Task: estimate the ML-r2SCAN result for La₃BiS₃O₃ (P1̄, No. 2).
Answer: hole effective mass along [001] 1.7 m₀

Q: What does ML-r2SCAN give for Ti₉Ru₁₅Ge₈ (P4₂/nnm, No. 134)?
A: The spin polarization at the Fermi level is 36 %.

Task: estimate the ML-r2SCAN result for the (010) facet of Cd₂PtPoO₆ (C2/m, No. 12) (from the bulk band edges).
Answer: conduction band minimum below the vacuum level 4.1 eV

Task: estimate the ML-r2SCAN result for IrAlH₆ (P312, No. 149).
Answer: highest transverse thin-film piezoelectric coefficient e_31,f 0.15 C/m2

Task: estimate the ML-r2SCAN+rVV10 result for Sc₆NiBi₂ (P6̄2m, No. 189).
Answer: bulk modulus under hydrostatic loading 73 GPa

Task: estimate the ML-r2SCAN with spin–orbit coupling result for SrMg2Tl3HgF11 (P1).
Answer: k-linear conduction-band spin-splitting coefficient 0.121 eV Å

Q: What does ML-r2SCAN+U shifted to the HSE06 gap give for BiCoSeO₆ (P2₁/c, No. 14)?
A: The n(0) is 2.3.

Task: estimate the ML-r2SCAN+rVV10 result for SnSe (R3m, No. 160) (at a temperature of 300 K).
Answer: lattice component of thermal conductivity (κ_l) 1.9 W m⁻¹ K⁻¹

Task: estimate the ML-r2SCAN result for Cu₃CoIn₈O₁₆ (Pmna, No. 53).
Answer: lowest energy among non-FM spin configurations, referenced to FM -11 meV per magnetic atom

Task: estimate the ML-r2SCAN result for MgIn₆Sn (P4/mmm, No. 123) (remark: probably metallic, and in good metals electrons carry most of the heat).
Answer: theoretical minimum κ_L 0.30 W m⁻¹ K⁻¹

Task: estimate the ML-r2SCAN result for Mg₈Rh₂Ag (Cmmm, No. 65).
Answer: crystal binding energy relative to isolated atoms 2.7 eV atom⁻¹

Task: estimate the ML-r2SCAN result for Rh2PdSi3 (Pnma).
Answer: spectral reflectance R(λ) at 450 nm 46 %